Estimates, from a fitted model

Columns: ML-estimated Debye temperature [kelvin]; ML-estimated thermal conductivity [W/(m K)]; ML-estimated melting point [K]; ML-estimated average atomic volume [Å³]; ML-estimated formation enthalpy [eV atom⁻¹]
Ca0.51Ag0.49Cu1.86P2 = 297 18.7 1228 15.6 -0.38
LiZn0.1Ga0.9 = 383 26.4 901 15.1 -0.32
SrY2NiO5 = 420 2.83 2280 13.0 -3.1
Zr2Pd0.7Fe0.3 (I4/mcm) = 214 8.5 1380 19.8 -0.42
Co1.25Ge0.5Se0.5 = 311 1.94 1165 13.9 -0.28
RbCu3Ru4O12 = 479 5.4 1449 10.7 -1.1
La4RhCd = 158 0.67 1006 30 -0.44
Gd4Mg0.5Pd1.5 = 169 3.98 1186 27 -0.51
Be0.95Al0.05 = 1230 99 1639 8.6 -0.03
ScFe3 = 429 19.8 1642 13.7 -0.18
BaNi2Bi2 = 160 9.7 1197 24 -0.40
NbMoNi2 = 384 30.2 1752 13.6 -0.17
Na0.6Mg0.05Co0.95O2 = 385 5.4 1273 11.0 -1.5
TmCoB4 = 672 24.0 2238 9.4 -0.65
ScSi0.4B0.6Pd = 376 13.6 1722 14.6 -0.9
Cr4As3P = 410 3.68 1461 14.6 -0.41
TbPt2Al = 242 21.3 1943 18.3 -1.2
CuRh2Se2.84Pd1.16 = 250 4.03 1163 17.0 -0.33
LaPt1.11Si0.89 (P6/mmm) = 227 6.4 1921 22 -1.2
ErH6I3O9 = 237 0.96 660 12.8 -1.0
GdHSe = 309 3.33 1777 17.4 -1.6
LuNi2Te2C = 216 4.85 1415 18.4 -0.47
Ni2Ge = 339 22.0 1310 11.6 -0.31
TiTe13 = 158 0.83 705 32 -0.13
V0.4Mo0.6 (Im-3m) = 422 108 2341 14.8 -0.12
Ca2Cu6As5 = 243 27.3 1220 17.0 -0.43
LaSr0.78Ba0.22NiO4 = 387 2.90 1836 13.3 -2.7
Si2ZrNiPd3As4 = 302 1.93 1258 16.4 -0.55
CaFe2B2 (I4/mmm) = 481 15.9 1574 12.8 -0.27
Sm11In9Pt4 (Cmmm) = 225 11.3 1573 25 -0.8
Ge2Rh = 340 15.2 1253 15.9 -0.41
Li0.88Nb3O0.85N3.15 = 463 18.9 2213 10.7 -1.5